formula, symmetry, case, theory, result
orthorhombic Ta2Co4Cu3SiPt4, "Cmcm, No. 63", -, ML-DFT (r2SCAN), states at the Fermi level 0.349 per eV per atom
C12H12N2O2Se, P-1, -, ML-r2SCAN+rVV10 shifted to the HSE06 gap, birefringence at 589 nm 0.58
monoclinic InZr2Ir2Pd2Sb4, "Pm, No. 6", -, ML-DFT (r2SCAN), permittivity at 633 nm (ε2) 19.6
Ca2SnSe3F2, Pnma, -, ML-DFT (r2SCAN), electron polaron binding 65 meV
Ba2Ca2Mg3Be2H18, C2/c, -, ML-r2SCAN shifted to the HSE06 gap, efficiency of an ideal solar cell 0.5 μm thick by direct absorption 0.0 %
monoclinic BeZrN2, "Cm, No. 8", -, ML-DFT (r2SCAN), electron density of states mass 1.01 m_e
triclinic Li4MnHgGeTe6, "P-1, No. 2", -, ML-r2SCAN+rVV10 shifted to the HSE06 gap, direct absorption at 589 nm 8.6 per μm
monoclinic TmMoO4Cl, "C2/m, No. 12", -, ML-DFT (r2SCAN), mean longitudinal polar phonon 47.1 meV
triclinic C6H8O6Ni, "P-1, No. 2", -, ML-r2SCAN+rVV10 shifted to the HSE06 gap, refractive index at 589 nm 1.71
cubic Hf3Ge2Al, "P4_132, No. 213", "neutral V_{Ge}, Ge-rich", ML-DFT (r2SCAN), change of net moment 0.00 μB
Sr4PSe2, Cmcm, -, ML-r2SCAN+rVV10, density 3.98 g/cm³
Hg3MoO6, C2/m, -, ML-DFT (r2SCAN), minimum lattice thermal conductivity 0.532 W/(m K)
K3LaP2O8, P21/c, -, ML-r2SCAN+rVV10, distance to the next valence band 0.001 eV
orthorhombic DyMgScS4, "Imma, No. 74", -, ML-DFT (r2SCAN), transverse sound speed 2.77 km/s
monoclinic GeVP2O7, "C2, No. 5", for T = 300 K, ML-r2SCAN+U, median free path (heat carriers) 6.8 nm
OCuV3, I4mm, -, ML-DFT (r2SCAN), lowest plasmon 12.1 eV